Properties predicted by machine learning for possibly hypothetical materials (not first-principles results):

We ran ML-DFT (r2SCAN) on KNaSrHfF₈ in P1̄ and found that its average electron effective mass is 0.7 m₀. We ran ML-r²SCAN+rVV10 on a dilute B_C center in C in R3̄m and found that its solution energy relative to the elemental solute is 0.9 eV. When NdLaO3 in Pnma is calculated with ML-DFT (r2SCAN), the average electron effective mass is 2.0 m₀. We ran ML-DFT (r2SCAN) on amorphous Sb91Mg9 oxynitride with 37% N (remark: a learned potential made the glass) and found that its estimated electronic gap counting tail states is 1.9 eV. We ran an ML model of a dielectric-dependent hybrid with spin–orbit coupling on the junction between β-Al₁.₂₅In₀.₅Ga₀.₂₅O₃ and β-Ga₁.₅Al₀.₅O₃, coherently strained to (2̄01)-oriented β-Al₀.₅In₀.₅GaO₃ (remark: this method failed a lab check) and found that its barrier height for holes going from β-Al₁.₂₅In₀.₅Ga₀.₂₅O₃ to β-Al₀.₅Ga₁.₅O₃ is 0.0 eV. We ran ML-DFT (r2SCAN) on Li₄Sb₃TeO₁₂ in P1 and found that its formation enthalpy is -1.7 eV/atom. When interstitial Cu in Li4UO5 in I4/m (in the growth that favours it most) is calculated with ML-r²SCAN with HSE06 band edges (remark: further charges may be stable), the formation energy with the Fermi level at midgap is 1.6 eV. We ran ML-DFT (r2SCAN) on AlGaSb₂(001) contacted by YIr₂ and found that its interface energy E_int is 0.5 J m⁻².